Estimated by a model fitted to DFT

Within surrogate HSE06, Li on In's site next to Y on In's site in bixbyite In2O3 (Ia-3) is found to have a binding energy of the complex (> 0 is attractive) for neutral pair from neutral constituents of 0.29 eV.

A defect pair of interstitial chromium and a sulfur-for-arsenic substitution in GaAs was studied in ML-predicted HSE06, where its binding energy of the complex (> 0 is attractive) for S_As[+] + Crᵢ[+] -> (S_As–Crᵢ)[2+] equals -0.27 eV.

A defect pair of a tantalum-for-zinc substitution and a fluorine-for-oxygen substitution in ZnO was studied in ML-HSE06, where its binding energy of the complex (> 0 is attractive) for F_O[+] + Ta_Zn[+] -> (F_O–Ta_Zn)[2+] equals -0.68 eV.

Within surrogate HSE06, a defect pair of a lithium-for-hafnium substitution and an aluminum-for-zirconium substitution in ZrHfO₄ (Pc) (an ordered alloy) is found to have a binding energy of the complex (> 0 is attractive) for Fermi level at the host's own trapped hole's level of 0.85 eV.

Within surrogate HSE06, a defect pair of interstitial oxygen and a nitrogen-for-oxygen substitution in monoclinic ZrO₂ (P2₁/c) is found to have a binding energy of the complex (> 0 is attractive) for N_O[4+] + Oᵢ[+] -> (N_O–Oᵢ)[5+] of 1.87 eV.

Within ML-predicted HSE06, a defect pair of an antimony-for-carbon substitution and a phosphorus-for-carbon substitution in 4H-SiC (P6₃mc) is found to have a binding energy of the complex (> 0 is attractive) for P_C[+] + Sb_C[+] -> (P_C–Sb_C)[2+] of -0.57 eV.

Within ML-estimated HSE06, a defect pair of a niobium-for-boron substitution and antisite boron on the nitrogen sublattice in hexagonal BN is found to have a binding energy of the complex (> 0 is attractive) for neutral pair from neutral constituents of 3.2 eV.

A defect pair of a germanium-for-titanium substitution and an aluminum-for-titanium substitution in anatase (TiO₂) was studied in surrogate HSE06, where its binding energy of the complex (> 0 is attractive) for Al_Ti[−] + Ge_Ti[0] -> (Al_Ti–Ge_Ti)[−] equals 0.06 eV.

Within surrogate HSE06, a defect pair of interstitial nickel and a substitutional tin atom in Ge is found to have a binding energy of the complex (> 0 is attractive) for neutral pair from neutral constituents of -0.03 eV.

A defect pair of interstitial lithium and a hafnium-for-aluminum substitution in AlN was studied in ML-predicted HSE06, where its binding energy of the complex (> 0 is attractive) for Hf_Al[−] + Liᵢ[+] -> (Hf_Al–Liᵢ)[0] equals 1.34 eV.

Within ML-HSE06, Li on Ga's site next to interstitial N in wurtzite GaN (P63mc) is found to have a binding energy of the complex (> 0 is attractive) for EF at the CBM of 0.46 eV.

A defect pair of antisite phosphorus on the indium sublattice and an aluminum-for-indium substitution in InP was studied in ML-estimated HSE06, where its binding energy of the complex (> 0 is attractive) for neutral pair from neutral constituents equals 0.11 eV.